Predictions of a model fitted to DFT for possibly hypothetical materials (not first-principles results)

We ran ML-DFT (r2SCAN) on Ba2Y6Al7Ga21Au4 [P4mm] and found that its K0 is 76 GPa. When ZnCdSiSnP4 [Pm, #6] is calculated with ML-HSE06+D3, the predicted Eg is 1.47 eV. When Ag2Be2GeS5 [P2/m, #10] is calculated with ML-r2SCAN+rVV10, the predicted Eg is 1.07 eV. We ran ML-DFT (r2SCAN) on a-SiO2 covered by Mo3Ti (remark: a learned potential made the glass; this method failed a lab check) and found that its effective work function of the metal on the dielectric is 3.96 eV.